Output of a DFT surrogate for possibly hypothetical materials.

crystal, space group, case, method, remark, result
Ba3MgGeN4, Pnna, at 300 K, ML-r²SCAN, -, cutoff frequency for 90% of the phonon heat transport 258 1/cm
SrZnGe2, P4/nmm, "neutral Ge vacancy, Ge-rich", ML-r²SCAN, -, formation energy without structural relaxation 0.84 eV
orthorhombic Pt4MgB3, "Pmmm, #47", -, ML-r²SCAN, -, interband imaginary permittivity ε″ at 0.5 eV 34.2
Rh(111) (Fm-3m) grown on Sr3V2O8(0001) (R-3m), -, -, ML-r2SCAN+rVV10, -, interfacial dipole 3.24 eV
SrCa2O3, Cmmm, -, ML-r²SCAN, -, vib. free energy (50 K) 49.4 meV atom⁻¹
orthorhombic LaBO3, "Ama2, #40", -, ML-HSE, -, normal-incidence reflectivity from ε_∞ 0.084
orthorhombic NaSc2In11Hg2S22, "F222, #22", "Cu_Hg center, at the chemical potential limit most favorable to the defect", ML-r2SCAN with HSE06 band edges, further charges may be stable, formation energy E_f of the defect with charge +1 for a Fermi level at the top of the valence band 0.12 eV
LaAg3Al2, C2/m, -, ML-r²SCAN, -, interband imaginary permittivity ε″ at 1 eV 39.2